Machine-learning estimates, not calculations

| compound | theory | remark | result |
|---|---|---|---|
| cubic MgAu (100)/rhombohedral MgCN2 (01-12) | surrogate r2SCAN+rVV10 | this method failed a lab check: work of separation | work of separation (WoS) 0.92 J m⁻² |
| I41/amd Mo2N(101) on P6/mmm LaGa2(10-12) | surrogate r2SCAN+rVV10 | - | work of separation (WoS) 3.66 J m⁻² |
| cubic MgAu (110)/face-centered cubic Ag (100) | surrogate r2SCAN+rVV10 | - | work of separation (WoS) 1.98 J m⁻² |
| hexagonal Cd (10-11)/tetragonal Ti5Te4 (110) | surrogate r2SCAN+rVV10 | - | work of separation (WoS) 0.82 J m⁻² |
| I4/mmm In(110) on C2/c Pd5B2(100) | surrogate r2SCAN+rVV10 | - | work of separation (WoS) 2.77 J m⁻² |
| cubic ScS (100)/spinel MgSc2S4 (110) | surrogate r2SCAN+rVV10 | this method failed a lab check: work of separation | work of separation (WoS) 0.59 J m⁻² |
| Mo (110) in contact with WC-ended W2C (110) (ζ-Fe2N type) | surrogate r2SCAN+rVV10 | this method has passed no lab check, and failed one on pairs that react | interfacial cleavage energy 5.2 J m⁻² |
| hexagonal WB2 (0001)/rhombohedral Al2O3 (0001) | surrogate r2SCAN+rVV10 | this method failed a lab check: work of separation | work of separation (WoS) 1.73 J m⁻² |
| Pm-3m Ba3SnO(110) on Pnma YAlO3(001) | surrogate r2SCAN+rVV10 | this method failed a lab check: work of separation | work of separation (WoS) 0.71 J m⁻² |
| tetragonal Zr3GeO8 (001)/monoclinic InTaO4 (010) | surrogate r2SCAN+rVV10 | - | work of separation (WoS) 2.39 J m⁻² |
| Pm-3m VIr3(111) on Pnma YFeO3(110) | surrogate r2SCAN+rVV10 | this method failed a lab check: work of separation | work of separation (WoS) 2.45 J m⁻² |
| tetragonal Ti2N (210)/L21 Co2FeAl (110) | surrogate r2SCAN+rVV10 | - | work of separation (WoS) 4.04 J m⁻² |
| monoclinic Nb2Se (001)/tetragonal VNi3 (001) | surrogate r2SCAN+rVV10 | - | work of separation (WoS) 2.57 J m⁻² |
| bcc V (110)/rhombohedral Sb2TeSe2 (0001) | surrogate r2SCAN+rVV10 | this method failed a lab check: work of separation | work of separation (WoS) 2.28 J m⁻² |
| fcc Cu (110)/orthorhombic SrV2O6 (001) | surrogate r2SCAN+rVV10 | this method failed a lab check: work of separation | work of separation (WoS) 0.99 J m⁻² |
| I-42d CuGaSe2(110) on Pm-3m KTaO3(110) | surrogate r2SCAN+rVV10 | - | work of separation (WoS) 0.96 J m⁻² |
| F-43m ZnSe(110) on P63/mmc AgAlO2(10-10) | surrogate r2SCAN+rVV10 | - | work of separation (WoS) 0.63 J m⁻² |
| V (110) in contact with BeO (11−20) (wurtzite type) | surrogate r2SCAN+rVV10 | this method failed a lab check: a work of adhesion's change between two substrates | interfacial cleavage energy 1.52 J m⁻² |
| cubic ZrRu (100)/cubic CuI (100) | surrogate r2SCAN+rVV10 | this method failed a lab check: work of separation | work of separation (WoS) 1.88 J m⁻² |
| Fm-3m Al(111) on Pm-3m Ca3SnO(110) | surrogate r2SCAN+rVV10 | this method failed a lab check: work of separation | work of separation (WoS) 1.07 J m⁻² |
| monoclinic BiSe2 (100)/cubic BaZrO3 (110) | surrogate r2SCAN+rVV10 | - | work of separation (WoS) 1.18 J m⁻² |
| tetragonal Hf3Ge2 (100)/hexagonal TiB2 (0001) | surrogate r2SCAN+rVV10 | - | work of separation (WoS) 4.78 J m⁻² |
| hexagonal LaSeF (10-10)/tetragonal AgGaSe2 (110) | surrogate r2SCAN+rVV10 | - | work of separation (WoS) 0.47 J m⁻² |
| trigonal IrGe4 (0001)/kagome CoSn (0001) | surrogate r2SCAN+rVV10 | - | work of separation (WoS) 3.21 J m⁻² |